Machine-learning estimates, not calculations

Ir(001) on TaB(101) (CrB structure) | ML-estimated r2SCAN+rVV10 (remark: this method has passed no lab check, and failed one on pairs that react) | interfacial cleavage energy: 5.2 J m-2
Imm2 Cu2GeTe3(010) on P63/mmc InGaO3(0001) | ML-estimated r2SCAN+rVV10 (remark: this method failed a lab check: work of separation) | work of separation (WoS): 0.7 J m-2
CuAu(101) on Ta2O5(110) (B-type pentoxide structure) | ML-estimated r2SCAN+rVV10 (remark: this method failed a lab check: a work of adhesion's change between two substrates) | interfacial cleavage energy: 0.9 J m-2
Ti(10-11)/trigonal SiO2(10-10) | ML-estimated r2SCAN+rVV10 (remark: this method failed a lab check: work of separation) | work of separation (WoS): 3.9 J m-2
Rb2Te(111)/B(01-12) | ML-estimated r2SCAN+rVV10 | work of separation (WoS): 0.6 J m-2
Pm-3m VTc(111) on Pm-3m CuAu3(111) | ML-estimated r2SCAN+rVV10 | work of separation (WoS): 3.6 J m-2
P21/m ZrTe3(001) on P-3m1 Nd2O2Se(01-11) | ML-estimated r2SCAN+rVV10 (remark: this method failed a lab check: work of separation) | work of separation (WoS): 0.5 J m-2
WSi2(001)/Ag2F(10-10) | ML-estimated r2SCAN+rVV10 | work of separation (WoS): 2.4 J m-2
Zr(10-10)/Mn2Au(110) | ML-estimated r2SCAN+rVV10 | work of separation (WoS): 3.2 J m-2
Ge(110)/BeTe(110) | ML-estimated r2SCAN+rVV10 | work of separation (WoS): 1.6 J m-2
HfRu(110)/Cd(10-11) | ML-estimated r2SCAN+rVV10 | work of separation (WoS): 2.5 J m-2
Pnnm OsP2(001) on I-42m Zr3GeO8(101) | ML-estimated r2SCAN+rVV10 | work of separation (WoS): 2 J m-2
NdPt2(111)/Mo5Ge3(101) | ML-estimated r2SCAN+rVV10 | work of separation (WoS): 3.5 J m-2
Re(0001)/Au2O3(010) | ML-estimated r2SCAN+rVV10 (remark: this method failed a lab check: work of separation) | work of separation (WoS): 5.2 J m-2
PtAl(100)/Nb2Se(001) | ML-estimated r2SCAN+rVV10 | work of separation (WoS): 1.6 J m-2
R-3m B13C2(0001) on Pm-3m Pd3Sn(100) | ML-estimated r2SCAN+rVV10 | work of separation (WoS): 3.9 J m-2
NbAs2(20-1)/Pm(0001) | ML-estimated r2SCAN+rVV10 | work of separation (WoS): 2.9 J m-2
CuInTe2(001)/TmNiSb(100) | ML-estimated r2SCAN+rVV10 | work of separation (WoS): 1.8 J m-2
Cr5B3(101)/Bi2GeO5(100) | ML-estimated r2SCAN+rVV10 (remark: this method failed a lab check: work of separation) | work of separation (WoS): 3.5 J m-2
WSi2(101)/Ta(110) | ML-estimated r2SCAN+rVV10 | work of separation (WoS): 4.6 J m-2
Pnma BaI2(001) on P63mc BeO(10-10) | ML-estimated r2SCAN+rVV10 | work of separation (WoS): 0.5 J m-2
cubic HfO2(110)/ZnSe(110) | ML-estimated r2SCAN+rVV10 | work of separation (WoS): 0.8 J m-2
CdCl2(0001)/BiOCl(001) | ML-estimated r2SCAN+rVV10 | work of separation (WoS): 0.2 J m-2
Pmn21 TaIrTe4(001) on Fm-3m Ni(100) | ML-estimated r2SCAN+rVV10 | work of separation (WoS): 1.8 J m-2